Machine-learning estimates, not calculations

We ran ML-predicted r²SCAN+rVV10 on the TiGa3 (001)/trinickel diselenide (10-11) interface and found that its work of separation is 1.97 J/m².
We ran ML-predicted r²SCAN+rVV10 on the niobium (111)/Ni3Sn4 (20-1) interface and found that its work of separation is 3.56 J/m².
We ran ML-predicted r²SCAN+rVV10 on the Pd3S (110)/ZrCoBi (110) interface (remark: this method failed a lab check: work of separation) and found that its work of separation is 2.94 J/m².
We ran ML-predicted r²SCAN+rVV10 on the LaMg (110)/yttrium scandate (100) interface (remark: this method failed a lab check: work of separation) and found that its work of separation is 1.85 J/m².